Surrogate-model predictions for possibly hypothetical materials (not simulated directly).

Calculations on a tetragonal niobium arsenide (001) contact to cubic lead telluride (100) with ML-r2SCAN+rVV10 with HSE06 band edges (remark: this method failed a lab check) yield a Schottky barrier to the conduction band of 0.00 eV. With ML-r2SCAN with HSE06 band edges, we obtain for a calcium-on-zirconium antisite defect (Ca(Zr)) in Ca₆ZrO₈ [#225] (Δμ at the growth limit of lowest defect ΔH_f) (remark: further charges may be stable) a midgap formation energy of 0.69 eV. Calculations on the (001) surface of ScTiN2 [I41/amd] with ML-r2SCAN yield a γ_surf of 1.45 J/m². Calculations on the (110) AgBaSnTaO₆ surface [#216] with ML-r2SCAN yield an IP of 5.84 eV. With ML-r2SCAN, we obtain for Ba₄Cu₂O₇ [#14] an effective hole mass of 4.3 m₀. Calculations on cubic xenon(111) grown on monoclinic zirconium triselenide (001) with ML-r2SCAN+rVV10 with HSE06 band edges yield a valence band offset of Xe with respect to ZrSe₃ of -2.34 eV. Calculations on Sr₃PbV₁₂O₃₂ [#99] with ML-r2SCAN yield an effective hole mass of 18.6 m₀. Calculations on a nitrogen dopant on a selenium site (N(Se)) in aluminum selenide (Al₂Se₃) [#9] (Δμ at the growth limit of lowest defect ΔH_f) with ML-r2SCAN with HSE06 band edges (remark: further charges may be stable) yield a midgap formation energy of 0.94 eV. With ML-G0W0 with spin-orbit coupling, we obtain for Zn₈FePt₃Br₁₈Cl₆ [#12] a predicted band gap of 2.67 eV. Calculations on B₀.₈Li₀.₂Ox glass with ML-r2SCAN (remark: a learned potential made the glass) yield a static dielectric constant of 4.65. With ML-r2SCAN, we obtain for CuMgLaO4 [Imma] a predicted band gap of 0.56 eV. Calculations on the (120) Sr₂Ni₃Ge₅ surface [#72] with ML-r2SCAN yield a γ_surf of 0.93 J/m². Calculations on Si₀.₈₅Al₀.₁Na₀.₀₅Ox glass with ML-r2SCAN (remark: a learned potential made the glass) yield a static dielectric constant of 4.29. With ML-r2SCAN+rVV10 with HSE06 band edges, we obtain for CuZn(110) deposited on thortveitite-type yttrium disilicate (110) a Schottky barrier to the conduction band of 2.55 eV. With an ML model of the study of adsorption in HSE06+D4 (starting from r2SCAN's structures), we obtain for the (101̄0) Sr₅In₃ surface [#193] an E_ads(S) from HSE06+D4 of -3.02 eV. Calculations on SiMgVSe4 [C2/c] with ML-HSE06 yield an ion-clamped dielectric constant of 6.44.